Q: What does ML-r²SCAN+rVV10 give for monoclinic Y2SiO5(10-1) on a hexagonal BeO(11-20) substrate (remark: this method failed a lab check)?
A: The interface separation energy is 1.1 J/m^2.

Task: estimate the ML-r2SCAN meta-GGA result for the (110) surface of zinc germanium nitride (ZnGeN2) in Pca2_1.
Answer: ionisation energy 5.6 eV

Q: What does ML-r2SCAN meta-GGA give for Pd3B on CdS(000-1)?
A: The interface energy is 0.8 J/m^2.

Q: What does ML-r²SCAN with HSE06 band edges give for Nb4N5 on O-terminated diamond(001) (remark: this method failed a lab check)?
A: The n-type Schottky barrier height is 3.3 eV.

Task: estimate the ML-r²SCAN with HSE06 band edges result for a Cd_B center in AgHg2BS4 in Pmn2_1 (in the growth environment that most promotes this defect) (remark: further charges may be stable).
Answer: defect formation energy E^f for a mid-gap Fermi level 1.0 eV

Task: estimate the ML-r²SCAN with HSE06's shift result for amorphous Ge25S67Te8 (remark: a learned potential made the glass; this method failed a lab check).
Answer: predicted Tauc optical gap 2.0 eV

Q: What does ML-r²SCAN+rVV10 with HSE06 band edges give for the PdBi2–1L-PtS2 interface (remark: this method failed a lab check)?
A: The n-type Schottky barrier height is 0.6 eV.

Q: What does ML-r²SCAN+rVV10, quasi-harmonic to first order give for Ag2BeF4 (silver beryllium fluoride) in Fd-3m?
A: The r²SCAN orientation-averaged coefficient of linear thermal expansion at room temperature is 18 10⁻⁶/K.

Task: estimate the ML-r²SCAN+rVV10 result for N18H10F4 in P-1.
Answer: effective mass of holes 9 m₀

Task: estimate the ML-r²SCAN, from the Fermi surface result for Li3Yb3Ti8S9 (lithium ytterbium titanium sulfide) in R-3m.
Answer: mean plasma frequency 1.3 eV

Task: estimate the ML-r²SCAN+rVV10 result for C2H5CuINS in P31c.
Answer: heat of formation -0.1 eV/atom

Q: What does an ML model of a learned potential give for amorphous 81Al2O3-19Ta2O5 (mol%)?
A: The mass density (ρ) is 4.3 g/cm³.

Task: estimate the ML-r2SCAN meta-GGA result for a V_Si[0] center in magnesium orthosilicate (Mg2SiO4) in Pnma (Si-rich).
Answer: E_form 13.8 eV

Task: estimate the ML-r2SCAN meta-GGA result for Zr2Ag3Ga intermetallic in Cmmm.
Answer: bulk modulus K 113 GPa

Task: estimate the ML-r2SCAN meta-GGA result for the (110) surface of CsTaO3 in Pbcm (from the bulk band edges).
Answer: ionisation energy 6.4 eV

Q: What does ML-HSE06 hybrid DFT give for Ba4P2O in I4/mmm?
A: The predicted VBM–CBM gap is 1.3 eV.

Task: estimate the ML-DFT (PBEsol) result for Ta6WRh intermetallic in I4/mmm.
Answer: predicted VBM–CBM gap 0.0 eV

Q: What does ML-r2SCAN meta-GGA give for the (10-12) surface of Ba2SrNiNb2O9 in P-3m1 (from the bulk band edges)?
A: The ionisation energy is 6.0 eV.

Task: estimate the ML-r²SCAN on a learned potential's paths result for oxygen diffusion via vacancies in titania (TiO2) in Pca2_1 (ion charge: -2, path: the easiest).
Answer: activation energy for migration 0.9 eV

Task: estimate the ML-r²SCAN+rVV10 result for the (100) surface of Nb2Sb4O15 in C2/m.
Answer: ionisation energy 7.7 eV

Q: What does ML-r2SCAN meta-GGA give for Sr8O7(O2) in Immm (remark: without LO-TO splitting)?
A: The highest Γ-point phonon frequency is 547 cm^-1.

Task: estimate the ML-r²SCAN with HSE06 band edges result for the Ti5Si3–GaN(000-1) interface (remark: this method failed a lab check).
Answer: n-type Schottky barrier height 0.8 eV

Q: What does ML-r²SCAN+rVV10 with HSE06 band edges give for a CuAu(101)/SrF2(111) (fluorite structure) stack?
A: The n-type Schottky barrier height is 3.9 eV.

Q: What does ML-r²SCAN+U, with HSE06's ε∞ give for PbVO3 (lead vanadium oxide) in P2_1/m?
A: The static εr is 19.